Crystal, Space group, Functional, ε(0)
Co₂CrO₂₄Ti₆Zr₃, "C2/m, #12", ML-r²SCAN+U and HSE06, 57.2
CaKO₉V₃, "R3, #146", ML-r²SCAN, 8.6